Estimates, from a fitted model

# ML-estimated shear modulus [gigapascals]; ML-estimated bulk modulus [GPa]
Zr3Si0.9Ge0.1C2 120, 170
In0.91Bi0.09 8, 39.7
Mo5As3 90, 201
ZrSe1.94Pd0.06 23, 37.2
Cr2SiSn 61, 111
Zn0.74Fe0.18Mg0.08Al2OSe3 24, 51
Ca6Ga4Si6PtO26 77, 150
Ta0.2Ti2.8AlC2 130, 165
Y2BaGa2O7 65, 129
Nb2.2V8.8Al 52, 175
CeTa20Nb2 58, 182
cubic Rb0.85Cs0.15Cl (Fm-3m, no. 225) 7.5, 16.5
ordered Ta0.5Nb0.5ScO4 79, 189
CoI3 8, 14.0
SrSn(AsO4)2 37, 58
cubic Fe0.97Ni0.03 (Im-3m, no. 229) 77, 157